{"compound": "NSr2Ge2", "space_group": "I4/mmm, no. 139", "system": "Sr_i migration, path: the easiest", "method": "ML-r²SCAN on a learned potential's paths", "migration energy barrier [eV]": 0.38}
{"compound": "Rb3GdSc2O6 (rubidium gadolinium scandium oxide)", "space_group": "C2/m, no. 12", "system": "(1 3 0) facet", "method": "ML-r²SCAN", "surface formation energy [J/m2]": 0.55}